Neural-network predictions for materials that may not exist (not first-principles results)

Within ML-DFT-r2SCAN, Co3Fe2Sn (P4/nmm) is found to have a plasma frequency ωp of 5.31 eV. A (021)-oriented surface of O8PdY4 (Cmmm) was studied in ML-r2SCAN+U+rVV10, where its IP equals 5.63 eV.